Machine-learning estimates, not calculations

The Ni_i defect with Ca substituting for Hf as its nearest neighbour in monoclinic HfO2 was studied in ML-HSE06, where its binding energy for Ca_Hf(-2) + Ni_i(+3) → Ca_Hf–Ni_i(+1) equals 2.15 eV.
C_O–V_O pair in charge state 0 in quartz-type GeO2 was studied in estimated r2SCAN, where its long-range migration barrier equals 3.06 eV.